H2MgO5Rb2Se in C2, (11-1) surface by ML-r²SCAN => surface energy σ 0.33 J/m^2
AlO2V in R-3c, (10-14) surface by ML-r²SCAN => surface energy σ 1.41 J/m^2
Co2Li2Sn in I4/mmm, (001) surface by ML-r²SCAN => surface energy σ 0.50 J/m^2
Br3Zr in P21/m, (101) surface by ML-r2SCAN+D4 => surface energy σ 0.14 J/m^2